# Learned estimates of DFT results for known or invented materials (not calculations)

With ML-r²SCAN, we obtain for Pt6Ir2Mo [No. 162] a plasma frequency of 5.11 eV.

Calculations on Ga3Mo2Zr4N3 [No. 15] with ML-r²SCAN yield a plasma frequency of 2.52 eV.

With ML-r²SCAN, we obtain for YMgPd2Ga2 [P-3m1] a plasma frequency of 5.81 eV.

Calculations on AuHfGe2 [No. 129] with ML-r²SCAN yield a plasma frequency of 4.72 eV.

Calculations on Sr25AlIn14Si17 [Immm] with ML-r²SCAN yield a plasma frequency of 1.51 eV.

With ML-r2SCAN+rVV10, we obtain for Nb2MgS6 [C2/m] a plasma frequency of 1.19 eV.

Calculations on Nb8MoC9 [P-31m] with ML-r²SCAN yield a plasma frequency of 4.62 eV.

Calculations on A15 HgZr3 with ML-r²SCAN yield a plasma frequency of 3.50 eV.

With ML-r²SCAN, we obtain for AlPt2Mn2 [No. 139] a plasma frequency of 4.27 eV.

Calculations on AlZnNi3Ca [No. 187] with ML-r²SCAN yield a plasma frequency of 4.91 eV.

Calculations on Fe5Pr2Si4 [No. 69] with ML-r²SCAN yield a plasma frequency of 1.72 eV.

Calculations on Ni5TaTeSe [No. 65] with ML-r2SCAN+rVV10 yield a plasma frequency of 3.04 eV.